At the ML-DFT-PBEsol level, NiFeTe2 [P-4m2] shows an intrinsic resistivity at 300 K of 63 micro-ohm cm. At the ML-DFT-r2SCAN level, Pd5In3 on an α-Ga2O3 (0001) substrate shows a γ_int of 1.47 J/m^2. According to ML-r2SCAN+rVV10, a (110) slab of Nb3WC4 [Pm-3m, #221] has a vacuum work function of 3.85 eV. According to ML-DFT-r2SCAN, Hf3Re on amorphous SiO2 (remark: a learned potential made the glass) has a work of separation W_sep without relaxation of 3.01 J/m^2. At the ML-DD-RSH-CAM level, substitutional P on the Si site (P_Si) in Cu2SiSe3 [Cc, #9] (remark: further charges may be stable) shows a (+/0) level relative to the valence band maximum of 0.42 eV. At the ML-DFT-r2SCAN level, amorphous SiO2/HfO2 with an oxide layer of 75% Cs and 25% C (remark: a learned potential made the glass; this method failed a lab check; the HfO2 is largely crystalline) shows a gate threshold voltage shift of -1.973 V. At the ML-r2SCAN+rVV10 level, a tetragonal MoSi2 (101)/cubic Cr (111) junction (remark: this method failed a lab check) shows an interfacial work of separation of 4.02 J/m^2. According to ML-r2SCAN with HSE06 band edges, ErH2 on an AlN (000-1) substrate (remark: this method failed a lab check; 4f levels left out) has an n-SBH of 2.27 eV.